Surrogate-model predictions

the Ti$_{5}$Te$_{4}$(110) [I4/m]/TiAl$_{3}$(112) [I4/mmm] interface was studied in ML-estimated r2SCAN+rVV10, where its work per unit area to separate the interface into two free surfaces equals 1.4 J m-2.
the NbSe$_{2}$(0001) [P6$_{3}$/mmc]/Li$_{2}$Se(111) [Fm$\bar{3}$m] interface was studied in ML-estimated r2SCAN+rVV10 (remark: this method failed a lab check: work of separation), where its work per unit area to separate the interface into two free surfaces equals 0.4 J m-2.
Fm-3m Rh(100) on Fm-3m Pt(100) was studied in ML-estimated r2SCAN+rVV10, where its work per unit area to separate the interface into two free surfaces equals 5.55 J m-2.
Within ML-estimated r2SCAN+rVV10, the WC(10$\bar{1}$1) [P$\bar{6}$m2]/NbAs(101) [I4$_{1}$md] interface is found to have a work per unit area to separate the interface into two free surfaces of 3.74 J m-2.
Within ML-estimated r2SCAN+rVV10, Ta(110)/TiAl-terminated Ti$_{3}$AlC(111) (remark: this method has passed no lab check, and failed one on pairs that react) is found to have a reversible work per unit area to separate the interface into two free surfaces of 4.71 J m-2.
the NbIr$_{3}$(111) [Pm$\bar{3}$m]/TiIr$_{3}$(110) [Pm$\bar{3}$m] interface was studied in ML-estimated r2SCAN+rVV10, where its work per unit area to separate the interface into two free surfaces equals 4.97 J m-2.
Within ML-estimated r2SCAN+rVV10, Fdd2 Y3Ge5(011) on C2/c Ba2ZnO3(001) (remark: this method failed a lab check: work of separation) is found to have a work per unit area to separate the interface into two free surfaces of 1.61 J m-2.
Within ML-estimated r2SCAN+rVV10, CuPd(110)/MgGa$_{2}$O$_{4}$(001) (remark: this method failed a lab check: a work of adhesion's change between two substrates) is found to have a reversible work per unit area to separate the interface into two free surfaces of 1.03 J m-2.
Within ML-estimated r2SCAN+rVV10, the NiSi(011) [Pnma]/C(100) [Fd$\bar{3}$m] interface (remark: this method failed a lab check: work of separation) is found to have a work per unit area to separate the interface into two free surfaces of 3.29 J m-2.
P63/mmc MnSb(10-10) on F-43m InP(110) was studied in ML-estimated r2SCAN+rVV10 (remark: this method failed a lab check: work of separation), where its work per unit area to separate the interface into two free surfaces equals 1.34 J m-2.
Within ML-estimated r2SCAN+rVV10, the NbB$_{2}$(10$\bar{1}$1) [P6/mmm]/KLaS$_{2}$(0001) [R$\bar{3}$m] interface (remark: this method failed a lab check: work of separation) is found to have a work per unit area to separate the interface into two free surfaces of 0.37 J m-2.
Within ML-estimated r2SCAN+rVV10, the PtCoO$_{2}$(0001) [R$\bar{3}$m]/Mg(10$\bar{1}$0) [P6$_{3}$/mmc] interface is found to have a work per unit area to separate the interface into two free surfaces of 4.5 J m-2.
Within ML-estimated r2SCAN+rVV10, the PaIr$_{3}$(100) [Pm$\bar{3}$m]/SrZrO$_{3}$(110) [Pm$\bar{3}$m] interface (remark: this method failed a lab check: work of separation) is found to have a work per unit area to separate the interface into two free surfaces of 1.95 J m-2.
Within ML-estimated r2SCAN+rVV10, the NiSi$_{2}$(111) [Fm$\bar{3}$m]/Bi$_{2}$O$_{2}$Te(101) [I4/mmm] interface (remark: this method failed a lab check: work of separation) is found to have a work per unit area to separate the interface into two free surfaces of 1.14 J m-2.
Within ML-estimated r2SCAN+rVV10, the La$_{2}$O$_{2}$Te(101) [I4/mmm]/CuRhO$_{2}$(10$\bar{1}$4) [R$\bar{3}$m] interface is found to have a work per unit area to separate the interface into two free surfaces of 1.6 J m-2.
Within ML-estimated r2SCAN+rVV10, the RuAl(111) [Pm$\bar{3}$m]/CuI(111)B [F$\bar{4}$3m] interface (remark: this method failed a lab check: work of separation) is found to have a work per unit area to separate the interface into two free surfaces of 2.05 J m-2.
Within ML-estimated r2SCAN+rVV10, Pm-3m RuAl(111) on P63/mmc Dy(0001) is found to have a work per unit area to separate the interface into two free surfaces of 4.22 J m-2.
Within ML-estimated r2SCAN+rVV10, Pm-3m CoAl(111) on C2/m Gd3BiO3(20-1) (remark: this method failed a lab check: work of separation) is found to have a work per unit area to separate the interface into two free surfaces of 2.86 J m-2.
Within ML-estimated r2SCAN+rVV10, the Ir$_{3}$Si(001) [I4/mcm]/Ta$_{3}$AlC$_{2}$(0001) [P6$_{3}$/mmc] interface is found to have a work per unit area to separate the interface into two free surfaces of 6.77 J m-2.
Within ML-estimated r2SCAN+rVV10, Cmcm YSi(001) on P4/nmm SrHBr(001) (remark: this method failed a lab check: work of separation) is found to have a work per unit area to separate the interface into two free surfaces of 0.39 J m-2.
Within ML-estimated r2SCAN+rVV10, the CoSi$_{2}$(111) [Fm$\bar{3}$m]/SrAgP(10$\bar{1}$2) [P6$_{3}$/mmc] interface (remark: this method failed a lab check: work of separation) is found to have a work per unit area to separate the interface into two free surfaces of 1.61 J m-2.
Within ML-estimated r2SCAN+rVV10, the TiAl$_{3}$(001) [I4/mmm]/Cu$_{2}$SiS$_{3}$(010) [Cc] interface (remark: this method failed a lab check: work of separation) is found to have a work per unit area to separate the interface into two free surfaces of 1.95 J m-2.
Within ML-estimated r2SCAN+rVV10, Pm-3m Ni3Si(110) on Fm-3m Co2FeSi(110) is found to have a work per unit area to separate the interface into two free surfaces of 4.66 J m-2.
Within ML-estimated r2SCAN+rVV10, the Pd$_{3}$S(001) [Cmcm]/MoO$_{2}$(101) [P4$_{2}$/mnm] interface is found to have a work per unit area to separate the interface into two free surfaces of 1.67 J m-2.